## GaPSb (31.25% Sb)/GaAsSb (12.5% Sb) grown on InP(001)
ML-HSE06+SOC results
remark: this method failed a lab check
valence-band edge of the first layer above that of the second layer: 0.03 eV

## Hg0.125Cd0.6875Mg0.1875Te/Cd0.4375Mg0.5625Te on CdTe(001)
ML-HSE06+SOC results
remark: this method failed a lab check
valence-band edge of the first layer above that of the second layer: 0.31 eV

## AlGaP (87.5% Al)/AlGaP (18.75% Al) grown on GaAs(110)
ML-HSE06+SOC results
remark: this method failed a lab check
valence-band edge of the first layer above that of the second layer: -0.41 eV

## GaAs/GaPSb (50% Sb) grown on GaAs(001)
ML-HSE06+SOC results
remark: this method failed a lab check
valence-band edge of the first layer above that of the second layer: -0.41 eV

## Hg0.6875Zn0.3125S/In0.5Al0.5P on GaAs(001)
ML-HSE06+SOC results
remark: this method failed a lab check
valence-band edge of the first layer above that of the second layer: -0.07 eV

## AlAs/AlGaAs (43.75% Al) grown on Si₀.₂₅Ge₀.₇₅(001)
ML-HSE06+SOC results
remark: this method failed a lab check
valence-band edge of the first layer above that of the second layer: -0.33 eV

## Mg0.25Zn0.75O/Al0.5Ga0.5N on Al0.375Ga0.625N(10−10)
ML-HSE06+SOC results
remark: this method failed a lab check
valence-band edge of the first layer above that of the second layer: 0.27 eV

## GaAsSb (50% Sb)/HgMgSe (68.75% Hg) grown on In₀.₂₅Al₀.₇₅As(001)
ML-HSE06+SOC results
remark: this method failed a lab check
valence-band edge of the first layer above that of the second layer: 0.83 eV

## Zn0.4375Cd0.5625Se/In0.5625Al0.4375As on In0.25Ga0.75As(001)
ML-HSE06+SOC results
remark: this method failed a lab check
valence-band edge of the first layer above that of the second layer: -0.66 eV

## AlAsP (81.25% P)/AlGaP (25% Al) grown on GaAs(001)
ML-HSE06+SOC results
remark: this method failed a lab check
valence-band edge of the first layer above that of the second layer: -0.39 eV

## InGaAs (56.25% In)/In₀.₁₂₅Al₀.₈₁₂₅Ga₀.₀₆₂₅As₀.₅Sb₀.₅ grown on InP(001)
ML-HSE06+SOC results
remark: this method failed a lab check
valence-band edge of the first layer above that of the second layer: -0.07 eV

## Cd0.9375Mg0.0625S0.125Te0.875/Hg0.5625Cd0.4375Te on InSb(001)
ML-HSE06+SOC results
remark: this method failed a lab check
valence-band edge of the first layer above that of the second layer: -0.32 eV

## InAs/GaAsSb (56.25% Sb) grown on In₀.₇₅Ga₀.₂₅As(110)
ML-HSE06+SOC results
remark: this method failed a lab check
valence-band edge of the first layer above that of the second layer: -0.33 eV

## In0.9375Ga0.0625As/In0.125Al0.1875Ga0.6875As0.5625Sb0.4375 on InP(001)
ML-HSE06+SOC results
remark: this method failed a lab check
valence-band edge of the first layer above that of the second layer: -0.17 eV

## GaSb/In0.6875Ga0.3125As on In0.9375Ga0.0625P(001)
ML-HSE06+SOC results
remark: this method failed a lab check
valence-band edge of the first layer above that of the second layer: 0.81 eV

## AlGaP (68.75% Al)/AlGaAs (62.5% Al) grown on GaAs(001)
ML-HSE06+SOC results
remark: this method failed a lab check
valence-band edge of the first layer above that of the second layer: -0.37 eV

## Al0.4375Ga0.5625As/In0.8125Al0.1875P on GaAs(001)
ML-HSE06+SOC results
remark: this method failed a lab check
valence-band edge of the first layer above that of the second layer: 0.23 eV

## GaAsSb (50% Sb)/InAs grown on In₀.₂₅Al₀.₇₅As(001)
ML-HSE06+SOC results
remark: this method failed a lab check
valence-band edge of the first layer above that of the second layer: 0.24 eV

## AlGaAs (62.5% Al)/InAlP (75% In) grown on GaAs(001)
ML-HSE06+SOC results
remark: this method failed a lab check
valence-band edge of the first layer above that of the second layer: 0.18 eV

## AlGaAs (31.25% Al)/Al₀.₅Ga₀.₅As₀.₂₅P₀.₇₅ grown on GaP(001)
ML-HSE06+SOC results
remark: this method failed a lab check
valence-band edge of the first layer above that of the second layer: 0.62 eV

## GaAsSb (75% Sb)/Zn₀.₆₈₇₅Mg₀.₃₁₂₅S₀.₁₂₅Se₀.₈₇₅ grown on InP(001)
ML-HSE06+SOC results
remark: this method failed a lab check
valence-band edge of the first layer above that of the second layer: 1.76 eV

## In0.25Al0.75As/GaAs0.5625Sb0.4375 on MgS0.1875Te0.8125(001)
ML-HSE06+SOC results
remark: this method failed a lab check
valence-band edge of the first layer above that of the second layer: -0.60 eV

## AlAsSb (56.25% Sb)/AlGaSb (62.5% Al) grown on GaSb(001)
ML-HSE06+SOC results
remark: this method failed a lab check
valence-band edge of the first layer above that of the second layer: -0.33 eV

## InAlP (50% In)/ZnSe grown on Si(110)
ML-HSE06+SOC results
remark: this method failed a lab check
valence-band edge of the first layer above that of the second layer: 0.26 eV